orthorhombic Hf7Zr3Ni7Ge7Rh (Cmc21) / ML-r2SCAN, quasi-harmonic to first order / mean linear thermal expansion at 300 K by r2SCAN: 8.9 10⁻⁶/K
CaYH5 (P21/c) / ML-r2SCAN / bulk modulus: 59 GPa